Estimates from a network trained on simulations for known or invented materials (not first-principles results)

We ran ML-r2SCAN+rVV10 with HSE06 band edges on the Cu<sub>6</sub>Sn<sub>5</sub>(001) [C2/c]/AlN(11-20) [P6<sub>3</sub>mc] interface (remark: this method failed a lab check) and found that its n-type Schottky barrier height is 2.80 eV. When Fm-3m Au(111) on C2/c YTaO4(22-1) is calculated with ML-r2SCAN+rVV10 with HSE06 band edges (remark: this method failed a lab check), the n-type Schottky barrier height is 2.45 eV. When the IrGe<sub>4</sub>(0001) [P3<sub>1</sub>21]/Mg<sub>2</sub>Ge(110) [Fm-3m] interface is calculated with ML-r2SCAN+rVV10 with HSE06 band edges (remark: this method failed a lab check), the n-type Schottky barrier height is 0.12 eV. When the NiSb<sub>2</sub>(010) [Pnnm]/IrAs<sub>3</sub>(100) [Im-3] interface is calculated with ML-r2SCAN+rVV10 with HSE06 band edges (remark: this method failed a lab check), the n-type Schottky barrier height is 1.04 eV. We ran ML-r2SCAN+rVV10 with HSE06 band edges on the Cr(100) [Im-3m]/YF<sub>3</sub>(010) [Pnma] interface (remark: this method failed a lab check) and found that its n-type Schottky barrier height is 2.79 eV. We ran ML-r2SCAN+rVV10 with HSE06 band edges on the Co<sub>2</sub>FeGa(110) [Fm-3m]/NaO(10-10) [P-62m] interface (remark: this method failed a lab check) and found that its n-type Schottky barrier height is 1.54 eV. We ran ML-r2SCAN+rVV10 with HSE06 band edges on Fm-3m NdSe(100) on P63/mmc LiO(10-10) (remark: this method failed a lab check; 4f levels left out) and found that its n-type Schottky barrier height is 1.77 eV. We ran ML-r2SCAN+rVV10 with HSE06 band edges on Fm-3m Pb(111) on F-43m HfPdSn(110) (remark: this method failed a lab check) and found that its n-type Schottky barrier height is 0.23 eV.